Surrogate-model predictions

* zinc-blende InP in F-43m, Al on In's site next to interstitial Ni: ML-predicted HSE06 association energy for E$_{F}$ at the VBM (energy cost of separating the pair) 0.06 eV
* rutile tin(IV) oxide, complex formed by silicon substituting for tin and carbon substituting for oxygen (SiSn–CO): estimated HSE06 association energy for E$_{F}$ at midgap (energy cost of separating the pair) 1.99 eV
* β-gallium sesquioxide, complex formed by iron substituting for gallium and copper substituting for gallium (FeGa–CuGa): ML-estimated HSE06 (remark: shallow levels aren't counted) (0/+1) CTL above the VBM 0.76 eV
* monoclinic hafnium(IV) oxide in P2$_{1}$/c, #14, complex formed by titanium substituting for hafnium and manganese substituting for hafnium (TiHf–MnHf): ML-HSE06 (remark: shallow levels aren't counted) (-2/-1) CTL above the VBM 2.78 eV
* bixbyite diindium trioxide, complex formed by sulfur substituting for oxygen and nickel substituting for indium (SO–NiIn): ML-estimated HSE06 association energy for E$_{F}$ at midgap (energy cost of separating the pair) 1.93 eV
* hexagonal gallium mononitride, complex formed by manganese in an interstitial position and carbon substituting for nitrogen ($\mathrm{Mn_{i}}$–$\mathrm{C_{N}}$): estimated HSE06 (remark: shallow levels aren't counted) (+1/+2) CTL above the VBM 1.26 eV
* BN in P63/mmc, Co migration by the interstitial mechanism, hexagonal, charge +1: ML-predicted r²SCAN migration barrier 0.21 eV
* IGZO in P2/m, antisite gallium on the zinc sublattice neighboring potassium substituting for zinc, ordered alloy: ML-HSE06 (remark: shallow levels aren't counted) (0/+1) CTL above the VBM 0.41 eV
* SiC in F-43m, In migration by the vacancy mechanism, 3C, on Si's site, paired with a vacancy of Si, charge 0: estimated r²SCAN migration barrier 5.83 eV
* argutite (germanium(IV) oxide), complex formed by sulfur substituting for oxygen and barium substituting for germanium (SO–BaGe): ML-predicted HSE06 (remark: shallow levels aren't counted) (-2/0) CTL above the VBM 2.12 eV
* monoclinic zirconium(IV) oxide in P2$_{1}$/c, #14, complex formed by indium substituting for zirconium and carbon substituting for zirconium (InZr–CZr): ML-HSE06 association energy for neutral defects (energy cost of separating the pair) 0.91 eV
* CuAu-type InGaAs$_{2}$, complex formed by an arsenic-site vacancy and lithium substituting for gallium (VAs–LiGa), long-range-ordered alloy: ML-predicted HSE06 (remark: shallow levels aren't counted) (-1/+1) CTL below the CBM 0.52 eV